# A fitted model's guesses for known or invented materials (not first-principles results)

With ML-r²SCAN, we obtain for a single Se ↔ Sn site swap in SnO(SeO3) in Ima2 (charge: 0) a formation energy of a close antisite pair of 2.50 eV. With ML-r²SCAN+U, we obtain for As and Zn on each other's sites in Zn5O2(AsO4)2 in P-1 (charge: 0) a formation energy of a close antisite pair of 2.47 eV. Calculations on a single Pt ↔ Re site swap in RePtAg in R-3m (charge: 0) with ML-r²SCAN yield a formation energy of a close antisite pair of 1.21 eV. Calculations on Cu and Pt on each other's sites in Fe4Pt15Cu in P4/mmm (charge: 0) with ML-r²SCAN yield a formation energy of a close antisite pair of 0.06 eV. Calculations on a single Cu ↔ Mg site swap in Cu2MgSnS4 (copper magnesium tin sulfide) in I-42m (charge: 0) with ML-r²SCAN yield a formation energy of a close antisite pair of 0.19 eV. Calculations on a single Sb ↔ La site swap in LaPdSb in F-43m (charge: 0) with ML-r²SCAN yield a formation energy of a close antisite pair of 5.46 eV. Calculations on a single Al ↔ Ag site swap in AgZnAlO3 in Pca2_1 (charge: 0) with ML-r²SCAN yield a formation energy of a close antisite pair of 2.97 eV. Calculations on a single Sb ↔ Mg site swap in BaMg2Sb2 in Pnma (charge: 0) with ML-r²SCAN+rVV10 yield a formation energy of a close antisite pair of 3.46 eV. Calculations on a single Cu ↔ Ge site swap in KCuGeS3 in C2/c (charge: 0) with ML-r²SCAN yield a formation energy of a close antisite pair of 1.90 eV. Calculations on Ba and Si on each other's sites in Ba3SiO in Pnma (charge: 0) with ML-r²SCAN yield a formation energy of a close antisite pair of 5.35 eV. Calculations on a single Fe ↔ Ho site swap in HoFeN2 in Amm2 (charge: 0) with ML-r²SCAN yield a formation energy of a close antisite pair of 3.88 eV. Calculations on a single Al ↔ Sr site swap in beta-strontium aluminate in P6_3 (charge: 0) with ML-r²SCAN+U yield a formation energy of a close antisite pair of 4.45 eV. With ML-r²SCAN, we obtain for a single P ↔ S site swap in RuPS in P2_1/c (charge: 0) a formation energy of a close antisite pair of 0.19 eV. With ML-r²SCAN, we obtain for a single Lu ↔ Mo site swap in Lu6MoO12 in R-3 (charge: 0) a formation energy of a close antisite pair of 1.53 eV. With ML-r²SCAN, we obtain for a single Ga ↔ Ir site swap in CaYIr2Ga in Imm2 (charge: 0) a formation energy of a close antisite pair of 1.11 eV. Calculations on a single Sn ↔ Y site swap in YCuSn in P6_3/mmc (charge: 0) with ML-r²SCAN yield a formation energy of a close antisite pair of 4.23 eV. With ML-r²SCAN, we obtain for a single K ↔ Zn site swap in KZnBr3 in R-3 (charge: 0) a formation energy of a close antisite pair of 1.59 eV. Calculations on a single In ↔ Th site swap in ThIn3 in Pm-3m (charge: 0) with ML-r²SCAN yield a formation energy of a close antisite pair of 2.31 eV. Calculations on a single Cu ↔ In site swap in CuInSe2 (copper indium diselenide) in I-42d (charge: 0) with ML-r²SCAN yield a formation energy of a close antisite pair of 0.83 eV. With ML-r²SCAN, we obtain for a single Ca ↔ Y site swap in Y3CaRh8 in R3m (charge: 0) a formation energy of a close antisite pair of -0.01 eV. Calculations on Ni and Pd on each other's sites in NiPdO3 in Cmmm (charge: 0) with ML-r²SCAN yield a formation energy of a close antisite pair of 0.82 eV. With ML-r²SCAN, we obtain for a single Sr ↔ Si site swap in δ-strontium metasilicate (charge: 0) a formation energy of a close antisite pair of 5.66 eV. Calculations on a single Ru ↔ O site swap in Ba5Ru2O10 in P6_3/mmc (charge: 0) with ML-r²SCAN yield a formation energy of a close antisite pair of 6.95 eV. With ML-r²SCAN, we obtain for a single Ba ↔ Sr site swap in SrBaSi in Pnma (charge: 0) a formation energy of a close antisite pair of 0.24 eV. With ML-r²SCAN, we obtain for a single Al ↔ Zr site swap in Zr4AlN5 in Immm (charge: 0) a formation energy of a close antisite pair of 0.00 eV. Calculations on a single Zn ↔ Ca site swap in CaLaAl5Zn3Pd2 in R-3m (charge: 0) with ML-r²SCAN yield a formation energy of a close antisite pair of 2.18 eV. With ML-r²SCAN, we obtain for a single Ag ↔ In site swap in AgInCr4Bi8 in F-43m (charge: 0) a formation energy of a close antisite pair of 0.22 eV. With ML-r²SCAN, we obtain for Bi and Zr on each other's sites in Zr4RuBi2 in I4/mcm (charge: 0) a formation energy of a close antisite pair of 2.99 eV. Calculations on a single Cu ↔ Li site swap in LiCuVO4 (lithium copper vanadate) in Imma (charge: 0) with ML-r²SCAN yield a formation energy of a close antisite pair of 0.24 eV. Calculations on a single Nb ↔ V site swap in NbV2 in Fd-3m (charge: 0) with ML-r²SCAN yield a formation energy of a close antisite pair of 1.02 eV. With ML-r²SCAN+U, we obtain for a single Co ↔ Ge site swap in melilite-type Ba2CoGe2O7 (charge: 0) a formation energy of a close antisite pair of 1.83 eV. Calculations on a single P ↔ Al site swap in AlP2 in Pa-3 (charge: 0) with ML-r²SCAN yield a formation energy of a close antisite pair of 2.42 eV.